Estimates from a network trained on simulations for real and hypothetical materials

* Sr6RhN2Br3 (space group P2/m): ML-r2SCAN+rVV10 average electron effective mass 1.40 m_e
* NiRe2O8 (nickel perrhenate) (space group P2_13): ML-r2SCAN+U average electron effective mass 14.9 m_e
* huntite-type neodymium gallium borate: ML-r2SCAN+U average electron effective mass 0.77 m_e
* Sn2CuSbO6 (space group P2_1/m): ML-r2SCAN average electron effective mass 0.59 m_e